Surrogate-model predictions

compound  functional  remark  work of separation W_sep [J/m2]
Pt(111) on V-ended V2AlC(0001) (211 MAX structure)  ML-r2SCAN+rVV10  this method has passed no lab check, and failed one on pairs that react  6.27
Sn(100) on top of LiYF₄(101)  ML-r2SCAN+rVV10  this method failed a lab check: a work of adhesion's change between two substrates  0.28
Im3̄m Li(110) grown on P4̄m2 Si₃Ge(112) [diamond structure (110)]  ML-r2SCAN+rVV10  this method failed a lab check: work of separation  2.39
Pm3̄m TaIr₃(111) grown on Pm3̄m ScPd₃(111)  ML-r2SCAN+rVV10  -  4.94
Pnma YScO3(001) on Pnma LaScO3(001)  ML-r2SCAN+rVV10  -  3.51
C2/m TaTe₂(201̄) grown on Pm3̄n Nb₃Ge(111)  ML-r2SCAN+rVV10  -  2.14
Fm3̄m Au(100) grown on Fm3̄m NbC(100)  ML-r2SCAN+rVV10  -  1.85
I4/mmm In(101) grown on R3̄m BaTiF₆(011̄2)  ML-r2SCAN+rVV10  this method failed a lab check: work of separation  0.31